| Crystal | Theory | Remark | Static dielectric constant ε<sub>0</sub> |
|---|---|---|---|
| Ni<sub>0.21</sub>As<sub>0.43</sub>Te<sub>0.36</sub> glass | ML-DFT-r2SCAN | a learned potential made the glass | 22 |
| Fe<sub>0.06</sub>Si<sub>0.6</sub>N<sub>0.34</sub> glass (mass density 2.474 g cm⁻³) | ML-DFT-r2SCAN | a learned potential made the glass | 13 |
| In<sub>0.17</sub>Ag<sub>0.11</sub>Se<sub>0.39</sub>S<sub>0.33</sub> glass | ML-DFT-r2SCAN | a learned potential made the glass | 17 |
| a-(SiO2)0.889(Al2O3)0.067(Y2O3)0.044 | ML-DFT-r2SCAN | a learned potential made the glass | 4.9 |
| Hf<sub>0.41</sub>P<sub>0.39</sub>Y<sub>0.2</sub>O<sub>2.095</sub> glass | ML-DFT-r2SCAN | a learned potential made the glass | 11 |
| Al<sub>0.81</sub>Y<sub>0.14</sub>Si<sub>0.05</sub>O<sub>1.525</sub> glass | ML-DFT-r2SCAN | a learned potential made the glass | 10 |
| amorphous Al52B43Si5 oxide | ML-DFT-r2SCAN | a learned potential made the glass | 6.0 |
| amorphous Cu85Si10La5 oxynitride with 32% N | ML-DFT-r2SCAN | a learned potential made the glass | 15 |